Estimated by a model fitted to DFT

Q: What does surrogate HSE06 give for a single Be atom replacing In and the N interstitial side by side in bixbyite In2O3 (remark: shallow levels aren't counted)?
A: The thermodynamic +1/0 level above the valence band is 2 eV.

Q: What does surrogate HSE06 give for the Na_Si-H_i pair in alpha-quartz SiO2 [P3221]?
A: The binding energy (positive if they attract) (Na_Si(0) + H_i(+1) → Na_Si–H_i(+1)) is 2.29 eV.

Q: What does estimated HSE06 give for the N_S-Cu_i complex in 2H-MoS2 [P63/mmc]?
A: The binding energy for E_F pinned at the conduction band's bottom is 0.88 eV.

Q: What does ML-HSE06 give for a defect pair of a vanadium interstitial and a substitutional Mg impurity at the Si site in 4H-carborundum?
A: The E$_{bind}$ (($\mathrm{Mg_{Si}}$–$\mathrm{vanadium_{i}}$)′ formed from $\mathrm{Mg_{Si}}$′′ + $\mathrm{vanadium_{i}}^{•}$, positive if bound) is 1.89 eV.

Task: estimate the ML-predicted HSE06 result for a complex of Ti replacing an Y atom and a H_i interstitial in bixbyite Y2O3.
Answer: binding energy (positive if they attract) (Ti_Y(+1) + H_i(-1) → Ti_Y–H_i(0)) 0.76 eV

Q: What does ML-HSE06 give for a nearest-neighbor pair of an extra, interstitial lithium atom and a Ta_Al substitution in theta-Al2O3?
A: The binding energy of the pair in charge state +3 is -0.92 eV.

Q: What does ML-predicted HSE06 give for the Ag_B-B_N complex in hexagonal BN?
A: The binding energy of the complex formed via Ag_B(+1) + B_N(+1) + h⁺ → Ag_B–B_N(+3) is 5.32 eV.

Q: What does estimated r2SCAN give for mobile interstitial H with charge -1 in In0.5Ga0.5As, with In and Ga in alternate (001) planes (the real alloy is mostly random)?
A: The migration barrier is 0.84 eV.

Task: estimate the surrogate HSE06 result for the B_In-V_In pair in cubic InP [F-43m].
Answer: energy gain upon B_In(0) + v_In(0) → B_In–v_In(0) 0.16 eV

Q: What does ML-HSE06 give for a complex of the In-on-Sn substitution and a single B atom replacing Sn at nearest-neighbour separation in rutile SnO2 [P42/mnm] (remark: shallow levels aren't counted)?
A: The (+1/0) level measured from the valence band maximum is 0.46 eV.

Task: estimate the estimated HSE06 result for a nearest-neighbor pair of a Li_i interstitial and an Y_Sn substitution in alpha-SnO [P4/nmm].
Answer: binding energy of the pair in charge state 0 -0.26 eV

Task: estimate the ML-estimated HSE06 result for a Cu_i interstitial beside K on the Hf site in HfZrO4 [Pc] (an ordered alloy).
Answer: neutral binding energy 5.57 eV

Q: What does ML-estimated HSE06 give for substitutional beryllium on the zinc sublattice beside boron in place of one zinc atom in wurtzite ZnO [P63mc]?
A: The binding energy for B_Zn(+1) + Be_Zn(0) → B_Zn–Be_Zn(+1) is 0.03 eV.

Q: What does surrogate HSE06 give for S on the O site next to an Y atom occupying a Hf site in ferroelectric orthorhombic HfO2?
A: The reaction energy gain for S_O(+6) + Y_Hf(-1) → S_O–Y_Hf(+5) is 1.32 eV.

Q: What does ML-HSE06 give for substitutional C on the O site and Na on the Mg sublattice on neighbouring sites in MgO [Fm-3m] (remark: shallow levels aren't counted)?
A: The (+1/0) level measured from the valence band maximum is 2.73 eV.

Q: What does ML-estimated HSE06 give for migration of interstitial germanium in ZnS [F-43m] (zinc-blende, charge 0)?
A: The migration enthalpy is 0.8 eV.

Task: estimate the surrogate HSE06 result for a complex of P replacing a W atom and interstitial N in tungstenite (WS2) [P63/mmc].
Answer: binding energy of the 0 complex 1.43 eV

Q: What does ML-predicted HSE06 give for Sn in place of one Al atom next to a Cl interstitial in 2H-AlN (remark: shallow levels aren't counted)?
A: The thermodynamic charge transition level (+1/0) from the valence band is 2.5 eV.

Q: What does estimated HSE06 give for a missing C atom next to a Mn interstitial in diamond?
A: The fixed-charge binding energy for v_C(-1) + Mn_i(0) → v_C–Mn_i(-1) is 8.04 eV.

Task: estimate the estimated HSE06 result for Li on Ga's site next to Sb on Ga's site in zinc-blende GaAs [F-43m].
Answer: binding energy with pair and constituents neutral 3.48 eV

Q: What does ML-estimated r2SCAN give for Bi migration by the vacancy mechanism in Ta [Im-3m] (bcc, on Ta's site, paired with a vacancy of Ta)?
A: The migration barrier is 1.11 eV.

Task: estimate the estimated HSE06 hybrid DFT result for vanadium in an interstitial position complexed with a Ti atom occupying a Ga lattice site in zincblende GaP [F-43m, no. 216] (remark: shallow levels aren't counted).
Answer: transition level ε(3+/2+) measured from the VBM 0.04 eV

Task: estimate the ML-estimated HSE06 result for a complex of a single Zn atom replacing Ga and one Cl atom in place of a host N atom at nearest-neighbour separation in wurtzite GaN.
Answer: binding energy (positive if they attract) (Fermi level at the conduction band's bottom) 1.25 eV

Q: What does ML-HSE06 give for lanthanum at a titanium site next to a hydrogen atom at an interstitial site in anatase TiO2?
A: The complex binding energy for total charge +1 is 0.02 eV.